Compound; Symmetry; Case; Method; Remark; Result
face-centered cubic Rh; -; dilute Zn solute; ML-r²SCAN; -; heat of solution from its element -0.6 eV
Ba4InIrO8; Cmmm; -; ML-r²SCAN; -; shear modulus 49 GPa
C16H10S2(011) surface; P-1; from the bulk band edges; ML-HSE; -; ionization energy 5.6 eV
Y3Co3Mg; P2_1/m; -; ML-r²SCAN; -; estimated band gap 0.0 eV
Sr2MnGeN4; Pmn2_1; -; ML-r²SCAN; without LO-TO splitting; highest zone-center phonon frequency 796 cm-1
NiTa2N3; Imm2; -; ML-r²SCAN; -; estimated band gap 0.0 eV
Li (110) in contact with Mo2N (001); -; -; ML-r²SCAN+rVV10; this method failed a lab check; work of separation 2.2 J/m²
Sr5Pd2; I-4m2; -; ML-r²SCAN; -; plasma frequency 1.9 eV
Sr2RhZn2; C2/m; -; ML-r²SCAN; -; estimated band gap 0.0 eV
BaGaAlSe4; I222; (001) surface; ML-r²SCAN; -; ionization energy 4.4 eV
Fe(110) on HfO2(110) (polar orthorhombic hafnia structure); -; -; ML-r²SCAN+rVV10; this method failed a lab check; work of separation 2.0 J/m²
SrMg(CO3)2; R-3; -; ML-DD-r²SCANH with spin-orbit coupling; -; estimated band gap 9.6 eV
junction between CdS1−xTex (x = 0.875) and ZnxCd1−xTe (x = 0.3125), pseudomorphic on CdTe(001); -; -; ML-HSE06 + SOC; this method failed a lab check; electron barrier from the first layer into the second 0.3 eV
Sr3Mo4; C2/m; (001) surface; ML-RPBE; -; adsorption energy of H by RPBE -0.5 eV
SrZrMn2O6; Cm; -; ML-r²SCAN+U; -; bulk modulus 153 GPa
Sc3BiPO(110) surface; P2_1/m; -; ML-r²SCAN; -; surface energy 0.8 J/m2